Surrogate-model predictions

{"formula": "TlF3(010) (Pnma)/GeS(100) (Pnma) stack", "xc": "ML-r²SCAN+rVV10", "work of separation [J/m²]": 0.6}
{"formula": "R-3m LiPb(10-11) on Pm-3m ThRh3(100)", "xc": "ML-r²SCAN+rVV10", "work of separation [J/m²]": 3.1}
{"formula": "Pnma SnSe(100) on I-42d CuAlS2(101)", "xc": "ML-r²SCAN+rVV10", "work of separation [J/m²]": 0.4}
{"formula": "Pm-3m TiTc(100) on P21 HfZrO4(001) [ferroelectric hafnia (100)]", "xc": "ML-r²SCAN+rVV10", "remark": "this method failed a lab check: work of separation", "work of separation [J/m²]": 2.1}
{"formula": "TaN(10-10) (P-62m)/Si(111) (Fd-3m) stack", "xc": "ML-r²SCAN+rVV10", "remark": "this method failed a lab check: work of separation", "work of separation [J/m²]": 3.2}
{"formula": "Fm-3m LaTe(100) on Fd-3m Ag2MoO4(110)", "xc": "ML-r²SCAN+rVV10", "remark": "this method failed a lab check: work of separation", "work of separation [J/m²]": 2}
{"formula": "Fm-3m Pd(111) on R-3m Sb2Te3(0001)", "xc": "ML-r²SCAN+rVV10", "remark": "this method failed a lab check: work of separation", "work of separation [J/m²]": 1.7}
{"formula": "V3Si(100) (Pm-3n)/TiB(001) (Pnma) stack", "xc": "ML-r²SCAN+rVV10", "work of separation [J/m²]": 4.2}
{"formula": "C-terminated W2C(110)/Rh(111) interface", "xc": "ML-r²SCAN+rVV10", "remark": "this method has passed no lab check, and failed one on pairs that react", "work of separation [J/m²]": 4}
{"formula": "Li(110) on LaPO4(010) (monazite structure)", "xc": "ML-r²SCAN+rVV10", "remark": "this method failed a lab check: a work of adhesion's change between two substrates", "work of separation [J/m²]": 0.8}
{"formula": "Pm-3m VRh3(110) on P4/mmm CuAu(110)", "xc": "ML-r²SCAN+rVV10", "work of separation [J/m²]": 3.7}
{"formula": "Mo3Si(111) (Pm-3n)/Ga(001) (Cmce) stack", "xc": "ML-r²SCAN+rVV10", "work of separation [J/m²]": 3.4}